Estimates for ideal, clean interfaces

Task: estimate the ML-r2SCAN+rVV10 result for the interface between Li(110) and C54-type TiSi2(010) (remark: this method has passed no lab check, and failed one on pairs that react).
Answer: interface separation energy 1.84 J/m2

Task: estimate the ML-r2SCAN+rVV10 result for a film of cubic YNi2(100) on orthorhombic Si2N2O(110) (remark: this method failed a lab check: work of separation).
Answer: work of separation per unit area 3.69 J/m2

Task: estimate the ML-r2SCAN+rVV10 result for a film of orthorhombic CaAg(010) on orthorhombic W2C(010).
Answer: work of separation per unit area 2.44 J/m2

Task: estimate the ML-r2SCAN+rVV10 result for a film of orthorhombic YGe(001) on cubic KBr(110) (remark: this method failed a lab check: work of separation).
Answer: work of separation per unit area 0.53 J/m2

Task: estimate the ML-r2SCAN+rVV10 result for a film of hexagonal Ti3SiC2(0001) on cubic HoMg(100).
Answer: work of separation per unit area 3.46 J/m2

Task: estimate the ML-r2SCAN+rVV10 result for a film of hexagonal Co(0001) on tetragonal HfH2(112).
Answer: work of separation per unit area 3.21 J/m2

Task: estimate the ML-r2SCAN+rVV10 result for P42/mnm CoGa3(001) on P4/nmm BaHCl(101) (remark: this method failed a lab check: work of separation).
Answer: work of separation per unit area 1.06 J/m2

Task: estimate the ML-r2SCAN+rVV10 result for R-3m Sr3P2O8(0001) on P63mc BeO(0001)A.
Answer: work of separation per unit area 2.29 J/m2